Estimates for ideal, clean interfaces

We ran surrogate r2SCAN+rVV10 on Hf(0001) on MgAl2O4(001) (spinel structure) (remark: this method failed a lab check: a work of adhesion's change between two substrates) and found that its work of separation is 1.29 J/m^2.

When the PtCoO2(0001) [R-3m]/ZnF2(100) [P4_2/mnm] interface is calculated with surrogate r2SCAN+rVV10 (remark: this method failed a lab check: work of separation), the work of separation is 1.85 J/m^2.